Wherever a method is named below, the value is a machine-learned estimate of what it would give, not a calculation or measurement. Some random noise has been added.

ML-predicted r²SCAN interface segregation energy (referenced to the dopant inside the semiconductor, negative if the best interface site attracts it) for the Zr_i defect at the boundary between SiGe (110) and a film of IrSi (MnP type) (remark: an idealized interface): -3.0 eV.
At the ML-predicted HSE level, the association energy for neutral pair from neutral constituents (positive if bound) for Sb on N's site next to interstitial W in BN (F-43m) is 0.08 eV.
The ML-predicted HSE value of the binding energy of the complex (energy released on pairing) for neutral pair from neutral constituents for a complex of silver on the cerium site and a boron interstitial in fluorite CeO2 is about 5.07 eV.
We report the ML-predicted HSE total association energy (energy released when the vacancy and all dopants come together, all species neutral) for a vacancy with two Se and two Ga on neighbouring lattice sites in Ge as about 5.83 eV.
Based on ML-predicted HSE, the pairing energy (positive if bound) for neutral defects for a pair made of Ge-site C and Si-site Ta in zinc-blende Si0.5Ge0.5 (modeled as an ordered alloy) is estimated at 1.6 eV.
ML-predicted HSE | germanium incorporated on the molybdenum sublattice complexed with palladium at an interstitial site (Ge(Mo)–Pd(i)) in 2H-MoS2 | pairing energy for neutral defects (> 0 is attractive) | about 1.8 eV
Note that the ML-predicted HSE binding energy (energy released on pairing) for neutral pair from neutral constituents for a defect pair of substitutional Cd and the Ag interstitial in Si-I is 1.9 eV.
With exchange and correlation described by ML-predicted HSE, the binding energy of the complex (> 0 is attractive) for neutral defects for an Au$_{i}$-Na$_{Ge}$ pair in zinc-blende SiGe (F$\bar{4}$3m, cubic, modeled as an ordered alloy) is 3.9 eV.
For P on a host lattice site at the plane of contact between amorphous SiO1.22N0.52 and Si (001) (remark: an idealized interface; a learned potential made the glass), the bulk-to-interface transfer energy (dopant energy at the best interface site minus that in the semiconductor) expected from ML-predicted r²SCAN is -1.1 eV.
For a system consisting of the Au (111)/Re-terminated rhenium diboride-structured ReB2 (0001) stack with S at 9.8 atoms per nm² between the layers (remark: this method has passed no lab check, and failed one on pairs that react), the ML-predicted r2SCAN+rVV10 relaxed separation work is about 0.6 J m⁻².
For a Ge-for-Ga substitution next to a H-for-O substitution in beta-Ga2O3 (No. 12), ML-predicted HSE gives the association energy (neutral defects, > 0 is attractive) as 1.1 eV.
